* Li₄CdZnS₄ [P4̄2m]: ML-r2SCAN+rVV10 elastic constant (C33) 72 GPa
* Li₂MgHf₂N₄ [Pm]: ML-r2SCAN meta-GGA elastic constant (C33) 294 GPa
* La₂CaH₈ [Cm]: ML-r2SCAN meta-GGA elastic constant (C33) 110 GPa
* CeBiCu2O5 [P4/mmm]: ML-r2SCAN meta-GGA elastic constant (C33) 153 GPa
* BaMg6Ga [P4/mmm]: ML-r2SCAN meta-GGA elastic constant (C33) 49 GPa
* NTa2Ru3 [P4/mmm]: ML-r2SCAN meta-GGA elastic constant (C33) 470 GPa
* TaTiNbPt [Imma]: ML-r2SCAN meta-GGA elastic constant (C33) 325 GPa
* Be₃In₁₅SbAs₉P₇ [Cm]: ML-r2SCAN+rVV10 elastic constant (C33) 107 GPa
* OsAsO₄ [P2₁/c]: ML-r2SCAN meta-GGA elastic constant (C33) 312 GPa
* Ni₃Si₂Al₃ [P1̄]: ML-r2SCAN meta-GGA elastic constant (C33) 263 GPa
* ZnInAl₄Se₈ [Cc]: ML-r2SCAN meta-GGA elastic constant (C33) 62 GPa
* Rb₃OH₅ [P4/mbm]: ML-r2SCAN meta-GGA elastic constant (C33) 28 GPa
* Te₂Zn₂Sn₃ [C2/m]: ML-r2SCAN meta-GGA elastic constant (C33) 64 GPa
* Mn2InSbO6 [P1]: ML-r2SCAN+U elastic constant (C33) 244 GPa
* Sn₄AsTeSe₂ [P2/m]: ML-r2SCAN+rVV10 elastic constant (C33) 81 GPa
* K₂Sb₂(N₂Ag₄)F₆ [C2/c]: ML-r2SCAN meta-GGA elastic constant (C33) 60 GPa
* KCuGa2Te2Se2 [P-1]: ML-r2SCAN+rVV10 elastic constant (C33) 49 GPa
* Sc₆ZnIn₅ [Cmmm]: ML-r2SCAN meta-GGA elastic constant (C33) 94 GPa
* SrZn₂GeSi [I4mm]: ML-r2SCAN meta-GGA elastic constant (C33) 131 GPa
* Zr6TiZnSb3As [Cm]: ML-r2SCAN meta-GGA elastic constant (C33) 200 GPa
* CaIrAuGa2 [P-6m2]: ML-r2SCAN meta-GGA elastic constant (C33) 135 GPa
* Sr7Ir3O2 [I4/mmm]: ML-r2SCAN+rVV10 elastic constant (C33) 101 GPa
* V₃Zn₈Ni₃ [R3̄]: ML-r2SCAN meta-GGA elastic constant (C33) 223 GPa
* Y₃Ru₂Ge [P4/mmm]: ML-r2SCAN meta-GGA elastic constant (C33) 156 GPa